Surrogate-model predictions

Task: estimate the surrogate r²SCAN+rVV10 result for hexagonal BaAg5(11-21) grown on orthorhombic HfSi(210).
Answer: work of separation 1.82 J m⁻²

Task: estimate the surrogate r²SCAN+rVV10 result for cubic LiZn(110) grown on rhombohedral Ni3Se2(10-11).
Answer: work of separation 1.55 J m⁻²

Task: estimate the surrogate r²SCAN+rVV10 result for P-6m2 NbN(10-10) on I41md TaAs(101).
Answer: work of separation 2.12 J m⁻²

Q: What does surrogate r²SCAN+rVV10 give for NiAs-type RhTe(10-10) grown on tetragonal Cs2HgO2(110) (remark: this method failed a lab check: work of separation)?
A: The work of separation is 0.33 J m⁻².

Q: What does surrogate r²SCAN+rVV10 give for an Ir(111)/LiTaO3(11−20) stack (remark: this method failed a lab check: a work of adhesion's change between two substrates)?
A: The work of separation is 1.37 J m⁻².

Q: What does surrogate r²SCAN+rVV10 give for fcc Cu(110) grown on orthorhombic InOF(011) (remark: this method failed a lab check: work of separation)?
A: The work of separation is 1.24 J m⁻².

Task: estimate the surrogate r²SCAN+rVV10 result for P4/mmm CuAu(101) on Fm-3m Ag(100).
Answer: work of separation 2.33 J m⁻²

Task: estimate the surrogate r²SCAN+rVV10 result for CsCl-type TiRe(110) grown on face-centered cubic Al(100).
Answer: work of separation 4.33 J m⁻²